Estimated by a model fitted to DFT

* ZB InP, empty In lattice site next to Sr on the In sublattice: estimated HSE06 binding energy (positive if they attract) (Fermi level at the valence band's top) 1.57 eV
* monoclinic ZrO2 in P21/c, nearest-neighbour pair of the C_i defect and the Hf_Zr substitutional defect: estimated HSE06 (remark: shallow levels aren't counted) transition level for +1/0 relative to the VBM 3.1 eV
* hexagonal La2O3, N_O-Na_La complex: ML-predicted HSE06 binding energy evaluated at mid-gap -0.31 eV
* monoclinic HfO2, substitutional N on the O site with Hf on the O sublattice as its nearest neighbour: ML-predicted HSE06 binding energy with the Fermi level at mid-gap 2.25 eV